Estimates, from a fitted model

For each compound: ML-estimated direct gap [eV]; ML-estimated band gap E_g [electronvolts]; ML-estimated total thermal conductivity [W/(m K)]; ML-estimated thermal expansion coefficient [ppm/K]; ML-estimated Debye temperature [K]
Al1.09Ga0.91O3, 6.80 6.37 12 6.3 760
Cu4 Si2 Te5, 1.01 1.00 2.4 10 220
Bi2 Cd2 O7, 1.46 1.90 2.6 9 330
Ag1 S2 Sm1, 2.50 2.17 0.9 13 240
LaSe0.1S1.9, 2.27 2.36 1.3 14 300
Ag2 I5 Sb1, 1.84 2.03 0.27 27 110
Ag1 Sc3 Sn1 Te7, 0.87 0.45 0.9 14 190
Bi1 Br11 Se1 Ta2, 2.04 1.84 0.45 26 120